Properties predicted by machine learning (not simulated directly).

| formula | symmetry | functional | highest plasma frequency ω$_{p}$ in any direction [eV] |
|---|---|---|---|
| Hf$_{8}$Fe$_{6}$Cu$_{3}$Ru$_{2}$Pt$_{9}$ | C2/m | ML-r2SCAN | 3.44 |
| Hf$_{2}$C$_{2}$Cl | C2/c | ML-r2SCAN | 4.41 |
| La$_{7}$Ti$_{7}$Co$_{16}$Sn$_{3}$Pd$_{7}$ | Pbam | ML-r2SCAN | 2.55 |
| MgZrAs$_{6}$ | P4/mmm | ML-r2SCAN | 5.67 |
| Y$_{3}$Mg$_{9}$Pd$_{2}$ | Immm | ML-r2SCAN | 3.95 |
| Ac$_{3}$Os | Fddd | ML-r2SCAN | 2.40 |
| Rh$_{6}$Zn$_{5}$Al | R$\bar{3}$m | ML-r2SCAN | 6.70 |
| Ag$_{5}$MgCd$_{8}$ | I$\bar{4}$ | ML-r2SCAN | 5.77 |
| BaLaPd$_{2}$ | Amm2 | ML-r2SCAN | 4.21 |
| Pd$_{9}$SnSb$_{2}$ | P4/mmm | ML-r2SCAN | 3.97 |
| TiAuAl$_{5}$ | P4/mmm | ML-r2SCAN | 5.17 |
| Cu5MgAs | P4/mmm | ML-r2SCAN | 6.93 |